Estimated by a model fitted to DFT

Compound & Functional & Remark & Work of separation [J/m²] \\
\hline
hexagonal Nd (0001)/rhombohedral RbLuSe$_{2}$ (10$\bar{1}$4) & ML-r²SCAN+rVV10 & this method failed a lab check: work of separation & 0.9 \\